However they are worded, all statements below give machine-learned estimates of the named method's results, not calculations or measurements. Some random noise has been added.

Estimated binding energy (positive if they attract) (between neutral defects) for Bi on O's site next to Li on Mg's site in MgO (Fm-3m) (ML-predicted hybrid DFT (HSE06)): 1.6 eV.
Using ML-predicted hybrid DFT (HSE06), we find that the E_bind for neutral defects (positive means attraction) for a complex of substitutional Zn and Li in an interstitial position (Zn_{Si}–Li_{i}) in Si is 1.7 eV.
The binding energy (positive if they attract) (between neutral defects) obtained with ML-predicted hybrid DFT (HSE06) for Ca substituting for Ge adjacent to Ru substituting for Ge in zinc-blende Si$_{0.5}$Ge$_{0.5}$ (ordered alloy structure) is about 1.2 eV.
With exchange and correlation described by ML-predicted hybrid DFT (HSE06), the E_bind (energy cost of separating the pair) for neutral pair from neutral constituents for Ba_Si–B_i in Si is 3.3 eV.
ML-predicted DFT (r2SCAN) puts the best-site segregation energy (interface minus semiconductor interior) for the arsenic-on-Si substitution at the plane of contact between NiGa (CsCl type) and SiGe (110) (remark: an idealized interface) at about -0.92 eV.
The ML-predicted DFT (r2SCAN) value of the best-site segregation energy (interface minus semiconductor interior) for tin substituting for Si sitting between the HfSi film and the SiGe (001) surface (remark: an idealized interface) is 0.2 eV.
The ML-predicted hybrid DFT (HSE06) data give the full dissociation energy (cost of separating the cluster into a vacancy and individual dopants, all neutral) for the vacancy-centred In2BV cluster in elemental silicon-I as 3.9 eV.
For the Ni2Si (Co2Si type)/Ge (001) interface with aluminum on a host lattice site (remark: an idealized interface), the segregation energy (minimum dopant energy over interface sites minus its energy within the semiconductor) at the ML-predicted DFT (r2SCAN) level of theory is about -0.9 eV.
At the ML-predicted hybrid DFT (HSE06) level, the incremental interstitial binding energy for a single sodium interstitial held at the dopant-decorated vacancy B3V in diamond cubic silicon (Fd-3m) (remark: all defects neutral) is about 3.9 eV.
